## Nd6C5O6 (P-1)
ML-r2SCAN meta-GGA results
static dielectric constant κ: 18.1

## K₂IrO₄ (C2/m), La_K
ML-r²SCAN with HSE06 band edges results
remark: further charges may be stable
(+/0) thermodynamic transition level above the valence band edge: 1.57 eV

## Zn₃TiO₅ (P6₃/mmc)
ML-r2SCAN meta-GGA results
estimated energy band gap: 1.45 eV

## Se5I2 (P2/m)
ML-HSE06 hybrid DFT results
estimated energy band gap: 1.62 eV